Ni₇Ru (R3̄m, #166), (112̄3) slab by ML-DFT (r2SCAN) => work function φ 4.97 eV
Ca₄RhAg₂ (R3̄m, #166), (011̄8) slab by ML-DFT (r2SCAN) => work function φ 2.81 eV
ThAgH (P4/nmm, #129), (103) slab by ML-DFT (r2SCAN) => work function φ 3.33 eV
Ir2Rh6BeAl3 (Cmmm), (021) surface by ML-DFT (r2SCAN) => work function φ 4.67 eV
Fe₂ZrSi₂ (Ibam, #72), (130) slab by ML-r²SCAN+rVV10 => work function φ 4.26 eV
Er₂GaTi₃ (R3̄m, #166), (112̄6) slab by ML-DFT (r2SCAN) => work function φ 3.36 eV
Ir₇Sn₄Be₃ (P6₃/m, #176), (101̄0) slab by ML-DFT (r2SCAN) => work function φ 4.73 eV
ZrN (Fm-3m), (311) surface by ML-DFT (LDA) => work function φ 3.01 eV
Hf₁₃Cd₂ (P1̄, #2), (110) slab by ML-r²SCAN+rVV10 => work function φ 3.76 eV
Hf₂SiC (Cmcm, #63), (001) slab by ML-DFT (r2SCAN) => work function φ 3.68 eV
ScCo6Sn6 (P6/mmm), (30-32) surface by ML-DFT-PBEsol => work function φ 4.40 eV
RbN (P21/m), (10-1) surface by ML-DFT (r2SCAN) => work function φ 1.77 eV